The following values are all machine-learning estimates of the named functional's results, rather than calculations or measurements. Some random noise has been added.

For C at a site normally held by Si sitting between the amorphous Y2O3 film and the Si(001) surface (remark: an idealized interface; a learned potential made the glass), the segregation energy (dopant energy at the best interface site minus that inside the semiconductor) at the ML-estimated r2SCAN level of theory is about -1.0 eV.
Here the interface segregation energy for one O atom in an interstitial position at the junction of Cr and Ge(111) (remark: an idealized interface) is given by ML-estimated r2SCAN as -0.9 eV.
Going by ML-estimated r2SCAN, the dopant segregation energy for the S-on-Si substitution sitting between the amorphous Sc0.9Hf0.1O1.55 film and the Si(001) surface (remark: an idealized interface; a learned potential made the glass) should be about -1.2 eV.
ML-estimated r2SCAN predicts the interfacial segregation energy (energy at the preferred interface site, taking the semiconductor interior as zero) for the amorphous Hf2La2O7/Si(001) heterointerface hosting Sc at an interstitial site (remark: an idealized interface; a learned potential made the glass) to be about -2.9 eV.
The ML-estimated r2SCAN value of the interface segregation energy for an interface between LaGe (relaxed from COD 7222537) and Si(001) containing In substituting for Si (remark: an idealized interface) is -1.77 eV.
Within ML-estimated r2SCAN, the dopant segregation energy (best interface site relative to the semiconductor interior, negative if the interface is preferred) for Bi on the Si sublattice at the interface between amorphous Ca0.8Ge0.2O1.2 and SiGe(001) (remark: an idealized interface; a learned potential made the glass) comes to 0.3 eV.
According to ML-estimated r2SCAN, the interface segregation energy (lowest-energy interface site minus semiconductor bulk site) for the Na_i defect where VIr3 meets Si(111) (remark: an idealized interface) equals about -2.1 eV.
For the energy of segregation (dopant at the optimal interface site minus dopant in the semiconductor) of one Cr atom in an interstitial position at the interface between amorphous Hf0.9Si0.1O1.45N0.36 and SiGe(001) (remark: an idealized interface; a learned potential made the glass), ML-estimated r2SCAN yields about -2.7 eV.
The segregation energy (final minus initial energy as the dopant leaves the semiconductor interior for the best interface site) obtained with ML-estimated r2SCAN for an extra Co atom between lattice sites at an interface site in the NbAl3/Si(001) stack (remark: an idealized interface) is -1.8 eV.
Q: What is the ML-estimated r2SCAN segregation energy per atom (most stable interface position minus a position inside the semiconductor) for interstitial Mo located at the Si(001)/Mo (bcc) boundary (remark: an idealized interface)? A: about -2.45 eV.
What does ML-estimated r2SCAN give for the interface segregation energy of an interstitial Ti atom sitting between the VIr film and the Si(001) surface (remark: an idealized interface)? -1.8 eV.
ML-estimated r2SCAN puts the solute segregation energy (energy with the dopant at its preferred interface site less that with it in the semiconductor) for substitutional C on the Ge site at the interface between Pt2Ga3 (relaxed from COD 7221119) and Ge(001) (remark: an idealized interface) at -0.20 eV.
Based on ML-estimated r2SCAN, the minimum segregation energy (interface minus semiconductor interior, at the most favourable site) for an extra H atom between lattice sites at an interface site in the amorphous AlO1.29N0.14/Si(001) stack (remark: an idealized interface; a learned potential made the glass) is estimated at -0.73 eV.
In ML-estimated r2SCAN, the interface segregation energy associated with the Mo_i defect at the interface of Pd (fcc) on Si(001) (remark: an idealized interface) is -2.1 eV.
The table lists the ML-estimated r2SCAN segregation energy (minimum dopant energy over interface sites minus its energy within the semiconductor) for Al at an interstitial site at the junction of NiB (relaxed from COD 9008947) and Si(110) (remark: an idealized interface) as -2.9 eV.
